Surrogate-model predictions

compound & symmetry & case & functional & result \\
\hline
bixbyite Y2O3 & - & V_O-mediated As_O diffusion, charge state -1 & ML-r2SCAN meta-GGA & migration barrier 2.79 eV \\
romarchite (SnO) & - & (Ga_Sn–Ge_Sn) defect complex & ML-HSE06 hybrid DFT & pairing energy for Ga_Sn^{+1} + Ge_Sn^{0} -> (Ga_Sn–Ge_Sn)^{+1} (positive means attraction) 0.02 eV \\
zinc-blende GaAs & - & (Nb_Ga–Se_As) defect complex & ML-predicted HSE06 hybrid DFT & pairing energy for Nb_Ga^{0} + Se_As^{+1} -> (Nb_Ga–Se_As)^{+1} (positive means attraction) 0.34 eV \\
CdTe & F-43m & I migration by the interstitial mechanism, zinc-blende, charge -1 & ML-predicted r2SCAN meta-GGA & migration barrier 0.84 eV \\